Estimated by a model fitted to DFT

estimated HSE06 predicts that Li substituting for Hf directly beside a single Hf vacancy in monoclinic HfO2 (P21/c) has a complex binding energy with E_F at the conduction band's bottom of -1.6 eV.

ML-HSE06 gives a single As atom replacing O adjacent to the Be-on-In substitution in bixbyite In2O3 (Ia-3) an energy lowering upon pairing, As_O(+1) + Be_In(-1) → As_O–Be_In(0) of 1.89 eV.

ML-HSE06 gives Bi substituting for Si as a nearest neighbour of interstitial Mn in c-Si a reaction energy gain for Bi_Si(0) + Mn_i(0) → Bi_Si–Mn_i(0) of 0.44 eV.

ML-HSE06 predicts that Al replacing a Sn atom next to Cd at a Sn site in rutile SnO2 (P42/mnm) has an association energy for Al_Sn(-1) + Cd_Sn(-2) → Al_Sn–Cd_Sn(-3) of -0.67 eV.